Estimates, from a fitted model

For each compound: ML-estimated total thermal conductivity [W/(cm K)]; ML-estimated bulk modulus [GPa]; ML-estimated enthalpy of formation from the elements [eV per atom]; ML-estimated highest zone-centre phonon frequency [cm⁻¹]; ML-estimated Debye characteristic temperature [K]
NaAlGe3O8: 0.027 78 -2.3 1000 450
Cu3SnP7: 0.033 79 -0.16 450 390
RbBaI3: 0.0059 13 -1.9 120 110
Er3ScP4: 0.069 100 -1.7 320 370
AlNiTe [Pnma, no. 62]: 0.18 48 -0.45 370 240
MnSn2O6: 0.21 210 -1.9 750 560
Ho2Te3: 0.014 44 -1.6 160 190
Cu3NbS3.59Se0.41: 0.029 45 -0.70 440 290
Si3NiRh4: 0.14 220 -0.75 420 380
Sr2Zn4Sn3Sb2P6: 0.014 56 -0.46 330 280
TaAu3S4 [P-43m, no. 215]: 0.014 37 -0.40 400 150
SrSiNiO4: 0.033 110 -2.7 990 500
NiIrF6: 0.033 32 -1.8 610 270
Ta4SiSe4: 0.014 67 -0.75 440 220
Zn0.93Be0.07Se: 0.064 67 -0.9 390 280
CsGa2(OH)6Br: 0.013 31 -1.5 3200 280
Zn0.2Ni0.8CO3 [R-3c, no. 167]: 0.045 130 -1.5 1500 570
La2Er2Yb2Ge6O21: 0.030 130 -2.9 890 410
Al0.8B0.2N [P63mc, no. 186]: 0.14 220 -1.5 990 960
La9Mn3Sn2S18: 0.010 62 -2.0 360 260
CCo7: 0.21 210 0.04 560 430
Gd3.5Sc0.5S6: 0.012 80 -2.3 350 290
Mn4As2Nd: 0.027 79 -0.61 290 310
As0.01P1.99O5: 0.047 39 -2.2 1400 470